CsK2BaCrSe6S4 (P3m1, #156) by ML-r2SCAN+rVV10 -> hole mass 2.63 m_e
MgCd3Te4 (Amm2, #38), In substituting for Cd, in the growth regime where the defect forms most readily by ML-r2SCAN+rVV10 with HSE06 band edges (remark: further charges may be stable) -> formation energy with Fermi level in mid gap 0.03 eV
SrAu2(SO4)4 (C2/m, #12) by ML-DFT (r2SCAN) -> hole mass 7.3 m_e
BaZn3Ga2(111) slab (Cmcm, #63) by ML-r2SCAN+rVV10 -> work function 3.24 eV
fcc Ag, isolated Er impurity by ML-DFT (r2SCAN) -> heat of solution from its element -0.53 eV
FrPbCl3 (P4/mbm, #127) by ML-hybrid DFT (HSE06) -> predicted band gap 2.75 eV
non-crystalline germanium magnesium scandium oxide (Ge0.89Mg0.06Sc0.05O1.915) by ML-hybrid DFT (HSE06) (remark: a learned potential made the glass) -> predicted gap with tail states 4.65 eV
Y2Mo3O12 (Pbcn, #60) by ML-DFT (r2SCAN) -> electronic permittivity 2.86